Surrogate-model predictions

NbPd3(001)/InGaAs2(001) [zincblende (100)] / ML-estimated r2SCAN+rVV10 (remark: this method failed a lab check: work of separation) / work of separation 2.6 J/m²